Estimates, from a fitted model

Columns: ML-estimated bandgap [electronvolts]; ML-estimated melting point T_m [K]
LiGa0.24In0.76Te2: 1.77 940
K<sub>2</sub>Mg<sub>3</sub>(Ho<sub>4</sub>O<sub>7</sub>)<sub>4</sub>: 5.60 2300
Ca<sub>0.34</sub>Eu<sub>0.66</sub>TiO<sub>3</sub>: 1.85 2100
Eu<sub>3</sub>DyMn<sub>4</sub>V<sub>2</sub>O<sub>18</sub>: 1.72 1700
Na<sub>2</sub>Ge<sub>0.8</sub>Si<sub>0.2</sub>P<sub>2</sub>: 1.90 980
Rb0.37K0.63In5S6: 2.15 1100
cubic Cs<sub>1.98</sub>Rb<sub>0.02</sub>NaScI<sub>6</sub> (Fm-3m): 3.01 910
Cu5Br2O4 (Ibam): 1.58 1100
Rb<sub>2</sub>CuCl<sub>2</sub>Br<sub>1.94</sub>I<sub>0.06</sub>: 1.80 670
CdNi<sub>3</sub>O<sub>4</sub>: 2.25 1700
H<sub>2</sub>Cs<sub>4</sub>SeN<sub>2</sub>Cl<sub>2</sub>: 3.00 600
Cu<sub>0.97</sub>Al<sub>0.03</sub>O: 1.57 1400
FeTe1.9Se0.1: 0.34 1300
Be0.94Zn0.06Te: 2.85 1700
SrBr<sub>0.1</sub>Cl<sub>1.9</sub>: 7.36 1100
monoclinic KCr(SeO<sub>4</sub>)<sub>2</sub> (C2/m): 2.91 1000